Read every value below as a machine-learned estimate of what the stated method would give, not as a calculation or measurement. Some random noise has been added.

Our ML-estimated HSE06 estimate of the pair binding energy for neutral pair from neutral constituents (energy released on pairing) for the aluminum–niobium complex (Al(i)–Nb(i)) in ZnSe is 1.4 eV.
According to ML-estimated r2SCAN, the relaxed separation work for Cu3Au(111) bonded to rutile-structured IrO2(110) with 4.2e14 C atoms per square centimetre in between (remark: not checked against measurements) equals 1.7 J m⁻².
The ML-estimated HSE06 result for the full dissociation energy (cost of separating the cluster into a vacancy and individual dopants, all neutral) of a monovacancy with one C and three Sn substituted in its first shell in diamond-cubic Ge (Fd-3m) is about 1.8 eV.
The predicted segregation energy (final minus initial energy as the dopant leaves the semiconductor interior for the best interface site) for an interstitial Sc atom sitting between the VGe2 film and the SiGe(110) surface (remark: an idealized interface), using ML-estimated r2SCAN, is -3.0 eV.
ML-estimated r2SCAN predicts the energy of segregation (dopant at the optimal interface site minus dopant in the semiconductor) for Ir2Si on Ge(001) with a single Mo interstitial at the interface (remark: an idealized interface) to be -2.4 eV.
The predicted binding energy of the added interstitial for the complex formed when one Zr atom in an interstitial position joins the dopant-decorated vacancy Be2V in diamond-cubic germanium (Fd-3m) (remark: all defects neutral), using ML-estimated HSE06, is about 2.7 eV.
We report the ML-estimated HSE06 binding energy (positive if they attract) (between neutral defects) for the indium–fluorine complex (InB–FN) in c-BN as 1.66 eV.
As for an interface holding 9.5e14 N atoms per square centimetre between Sn(100) and MoSi-terminated A15-structured Mo3Si(001) (remark: not checked against measurements), the separation energy per unit area (after relaxation, impurity kept on the side that minimizes the energy) with ML-estimated r2SCAN comes out at 0.9 J m⁻².
Note on an interstitial H atom paired with Pd on the N site in Si₂N₂O (disilicon dinitride oxide) (Cmc2₁, orthorhombic): binding energy (positive if they attract) (between neutral defects) with ML-estimated HSE06 is 2.6 eV.
The short answer is that the ML-estimated r2SCAN+rVV10 work of separation (relaxed, with the impurity staying on whichever surface gives the lower energy) for Zr(0001) deposited over 1.3e15 C atoms per square centimetre on Ti-terminated aluminium diboride-structured TiB2(0001) (remark: this method has passed no lab check, and failed one on pairs that react) is 5.4 J m⁻².
Using ML-estimated r2SCAN+rVV10, we find that the work of separation for the interface between Pd(111) and Pt-terminated delafossite-structured PtCoO2(0001) containing O at a dose of 1.3e15 cm^-2 (remark: this method has passed no lab check, and failed one on pairs that react) is 3.1 J m⁻².
The ML-estimated r2SCAN prediction for the segregation energy (energy change on moving the dopant from inside the semiconductor to its most stable interface site) of Nb3Ge (A15) on Si(001) with a single B interstitial at the interface (remark: an idealized interface) is -3.5 eV.
The table lists the ML-estimated r2SCAN interface segregation energy for S at an interstitial site placed at the LaCu2-on-Ge(110) interface (remark: an idealized interface) as -3.8 eV.
